Rough figures, taken from calculations and perturbed at random

Calculations on Ta substituting for Hf as a nearest neighbour of the La-on-Hf substitution in monoclinic HfO2 with approximate HSE06 yield a binding energy evaluated at mid-gap of 0.25 eV. Calculations on indium at a silicon site paired with tin on the silicon site in diamond cubic Si with approximate HSE06 yield a reaction energy gain for In_Si(0) + Sn_Si(0) → In_Si–Sn_Si(0) of 0.4 eV. Calculations on N on O's site next to Y on Zr's site in monoclinic ZrO2 (P21/c) with approximate HSE06 yield a complex binding energy for total charge -2 of -0.03 eV. With approximate HSE06, we obtain for the B-on-C substitution and the V_C defect on neighbouring sites in 3C-SiC a binding energy of the complex formed via B_C(-1) + v_C(+1) → B_C–v_C(0) of 0.25 eV.